Surrogate-model predictions

Compound	System	Theory	Result
wurtzite AlN	Li occupying one Al site and La substituting for Al side by side	ML-HSE06	complex binding energy for total charge -2 0.27 eV
tetragonal GeO2	nearest-neighbor pair of Si in place of one Ge atom and Cu on the Ge site	estimated HSE06	association energy for Cu_Ge(-2) + Si_Ge(0) → Cu_Ge–Si_Ge(-2) 0.29 eV
zincite (ZnO)	one Zn atom in an interstitial position and Zn at a site normally held by O side by side	ML-HSE06	binding energy with pair and constituents neutral 1.24 eV
hexagonal GaN	complex of a W_Ga substitution and a Be_i interstitial	surrogate HSE06	energy gain upon W_Ga(0) + Be_i(+2) + e⁻ → W_Ga–Be_i(+1) 1.13 eV
zinc-blende ZnSe	nearest-neighbor pair of Si replacing a Se atom and substitutional Be on the Zn sublattice	estimated HSE06	neutral-state association energy 0.26 eV
baddeleyite-type HfO2	single Sn atom replacing Hf in the first coordination shell of the Mo_Hf substitutional defect	ML-HSE06	charge-neutral pair binding energy 0.02 eV
bixbyite In2O3	nearest-neighbour pair of one Li atom in an interstitial position and Mg at a site normally held by In	estimated HSE06	binding energy associated with Mg_In(0) + Li_i(+1) → Mg_In–Li_i(+1) 0.25 eV
rutile TiO2	La_Ti-V_Ti complex	ML-estimated HSE06	stabilization energy of the pair in La_Ti(-1) + v_Ti(0) → La_Ti–v_Ti(-1) 0.59 eV